Learned estimates of DFT results for known or invented materials

With ML-DFT-HSE06, we obtain for the (10-1) surface of Y2RuO5 in C2/c (from the bulk band edges) an ionization energy of 5.79 eV. With ML-DFT-r2SCAN, we obtain for trigonal Mg2Au in No. 164 a shear modulus of 30.0 GPa. Calculations on (Dy,Mo)O_x-inserted amorphous SiO2/HfO2 (inserted cations: 50% Dy, 50% Mo) with ML-DFT-r2SCAN (remark: a learned potential made the glass; this method failed a lab check; the HfO2 is largely crystalline) yield a threshold shift of -0.237 V. Calculations on P4/mmm TiAl(001) on P-62m CaAgP(10-10) with ML-r2SCAN+rVV10 with HSE06 band edges (remark: this method failed a lab check) yield an electron barrier of -0.13 eV.